Neural-network predictions for real and hypothetical materials (not first-principles results)

We ran ML-r²SCAN on BiZrS2 in P21/c and found that its shear modulus is 17.7 GPa.